Estimates for ideal, clean interfaces

Fm3̄m erbium antimonide (100) on top of P3̄m1 Zr₅Te₆ (101̄1) was studied in ML-r2SCAN+rVV10, where its ideal work of separation (W_sep) equals 0.66 J/m^2.

Within ML-r2SCAN+rVV10, R3̄m strontium cyanamide (112̄0) on top of R3m molybdenum disulfide (0001) is found to have an ideal work of separation (W_sep) of 0.4 J/m^2.

Within ML-r2SCAN+rVV10, P63/mmc Ti2AlN(0001) on P63mc CdBr2(0001) (remark: this method failed a lab check: work of separation) is found to have an ideal work of separation (W_sep) of 1.56 J/m^2.

Within ML-r2SCAN+rVV10, Fm3̄m lithium fluoride (100) on top of Pnma calcium zirconate (100) is found to have an ideal work of separation (W_sep) of 0.61 J/m^2.

Within ML-r2SCAN+rVV10, aluminum (001) bonded to Mo-terminated molybdenum diboride (0001) (remark: this method has passed no lab check, and failed one on pairs that react) is found to have a separation work of 4.4 J/m^2.

P6₃/mmc Ti₂AlC (0001) on top of R3̄m Sr₃P₂O₈ (011̄2) was studied in ML-r2SCAN+rVV10 (remark: this method failed a lab check: work of separation), where its ideal work of separation (W_sep) equals 1.35 J/m^2.

Within ML-r2SCAN+rVV10, Cmcm yttrium monosilicide (010) on top of Pm3̄m VTc (111) is found to have an ideal work of separation (W_sep) of 3.19 J/m^2.

Fm3̄m mercury polonide (100) on top of P6₃/mmc Ti₂AlC (0001) was studied in ML-r2SCAN+rVV10, where its ideal work of separation (W_sep) equals 3.41 J/m^2.

Within ML-r2SCAN+rVV10, P6₃/mcm Sc₅Ge₃ (0001) on top of P2₁/m PbTi₃O₇ (001) (remark: this method failed a lab check: work of separation) is found to have an ideal work of separation (W_sep) of 2.56 J/m^2.

P4̄2₁c tetrapalladium sulfide (001) on top of R3̄m cadmium cyanamide (011̄2) was studied in ML-r2SCAN+rVV10 (remark: this method failed a lab check: work of separation), where its ideal work of separation (W_sep) equals 1.35 J/m^2.

I4/mcm pentavanadium trisilicide (110) on top of P4/mmm MnIr (101) was studied in ML-r2SCAN+rVV10, where its ideal work of separation (W_sep) equals 4.44 J/m^2.

P3̄m1 BaMg₂Sb₂ (101̄1) on top of Fm3̄m potassium bromide (100) was studied in ML-r2SCAN+rVV10, where its ideal work of separation (W_sep) equals 0.42 J/m^2.

P3̄m1 BaMg₂As₂ (101̄1) on top of Fd3̄m carbon (111) was studied in ML-r2SCAN+rVV10, where its ideal work of separation (W_sep) equals 1.2 J/m^2.

Within ML-r2SCAN+rVV10, Co(0001) on CoSi(001) (FeSi structure) (remark: this method has passed no lab check, and failed one on pairs that react) is found to have a separation work of 3.99 J/m^2.

Within ML-r2SCAN+rVV10, Pca2₁ zirconia (110) on top of Ia3̄ lutetium oxide (110) is found to have an ideal work of separation (W_sep) of 3.13 J/m^2.

Within ML-r2SCAN+rVV10, Fd-3m LuIr2(111) on Fm-3m Al(111) is found to have an ideal work of separation (W_sep) of 4.12 J/m^2.